Surrogate-model predictions

P213 PtAl(110) on Fm-3m Rh(100)
functional: ML-predicted r2SCAN+rVV10
work per unit area to separate the interface into two free surfaces: 4.22 J m-2

InGaN2(100) [wurtzite (11-20)]/ZnGeP2(101)
functional: ML-predicted r2SCAN+rVV10
work per unit area to separate the interface into two free surfaces: 1.58 J m-2

La10Si8O3(10-10)/Ca5P3O12F(10-11)
functional: ML-predicted r2SCAN+rVV10
remark: this method failed a lab check: work of separation
work per unit area to separate the interface into two free surfaces: 0.95 J m-2

P213 PdGa(100) on P63mc CdS(11-20)
functional: ML-predicted r2SCAN+rVV10
remark: this method failed a lab check: work of separation
work per unit area to separate the interface into two free surfaces: 1.16 J m-2

Ag3Sn(100)/Ba2BiSbO6(0001)
functional: ML-predicted r2SCAN+rVV10
remark: this method failed a lab check: work of separation
work per unit area to separate the interface into two free surfaces: 0.76 J m-2

ZrH2(101)/Si(110)
functional: ML-predicted r2SCAN+rVV10
remark: this method failed a lab check: work of separation
work per unit area to separate the interface into two free surfaces: 2.17 J m-2

Li(110)/BeO2H2(001)
functional: ML-predicted r2SCAN+rVV10
remark: this method failed a lab check: work of separation
work per unit area to separate the interface into two free surfaces: 0.58 J m-2

CuTe(001)/AgCu2PS4(010)
functional: ML-predicted r2SCAN+rVV10
remark: this method failed a lab check: work of separation
work per unit area to separate the interface into two free surfaces: 0.33 J m-2

Tm(10-10)/AlAs(110)
functional: ML-predicted r2SCAN+rVV10
remark: this method failed a lab check: work of separation
work per unit area to separate the interface into two free surfaces: 2.23 J m-2

Ag(111)/AgTcO4(112)
functional: ML-predicted r2SCAN+rVV10
remark: this method failed a lab check: work of separation
work per unit area to separate the interface into two free surfaces: 0.83 J m-2

P-43m Cu3VSe4(100) on Fd-3m MgSc2S4(100)
functional: ML-predicted r2SCAN+rVV10
work per unit area to separate the interface into two free surfaces: 0.75 J m-2

Pm-3m TiRu(110) on P42/mnm GeO2(110)
functional: ML-predicted r2SCAN+rVV10
remark: this method failed a lab check: work of separation
work per unit area to separate the interface into two free surfaces: 2.76 J m-2

Fm-3m NbC(100) on R-3 Y6WO12(01-12)
functional: ML-predicted r2SCAN+rVV10
remark: this method failed a lab check: work of separation
work per unit area to separate the interface into two free surfaces: 1.18 J m-2

C2/m Ni3Sn4(100) on I4/mmm Mn2Au(103)
functional: ML-predicted r2SCAN+rVV10
work per unit area to separate the interface into two free surfaces: 2.57 J m-2

I41/amd YSi2(001) on Fm-3m Rh(110)
functional: ML-predicted r2SCAN+rVV10
work per unit area to separate the interface into two free surfaces: 5.03 J m-2

Ga(111)/NbIr(100)
functional: ML-predicted r2SCAN+rVV10
work per unit area to separate the interface into two free surfaces: 3.99 J m-2

NaCl(100)/GaO2H(100)
functional: ML-predicted r2SCAN+rVV10
work per unit area to separate the interface into two free surfaces: 0.28 J m-2

Cr(110) on β-YF3-structured YF3(010)
functional: ML-predicted r2SCAN+rVV10
remark: this method failed a lab check: a work of adhesion's change between two substrates
reversible work per unit area to separate the interface into two free surfaces: 0.77 J m-2

perovskite CaSnO3(100)/InSb(110)
functional: ML-predicted r2SCAN+rVV10
work per unit area to separate the interface into two free surfaces: 0.79 J m-2

ZrSi2(001)/Ba3GeO(010)
functional: ML-predicted r2SCAN+rVV10
remark: this method failed a lab check: work of separation
work per unit area to separate the interface into two free surfaces: 1.15 J m-2

Pnma Co2Si(100) on C2/m Ni3Sn4(100)
functional: ML-predicted r2SCAN+rVV10
work per unit area to separate the interface into two free surfaces: 3.75 J m-2

Hf3AlN(010)/SrCaGe(100)
functional: ML-predicted r2SCAN+rVV10
remark: this method failed a lab check: work of separation
work per unit area to separate the interface into two free surfaces: 1.64 J m-2

WTe2(001)/Ni(110)
functional: ML-predicted r2SCAN+rVV10
work per unit area to separate the interface into two free surfaces: 1.7 J m-2

Na2PtO2(011)/SnF3(111)
functional: ML-predicted r2SCAN+rVV10
work per unit area to separate the interface into two free surfaces: 1.2 J m-2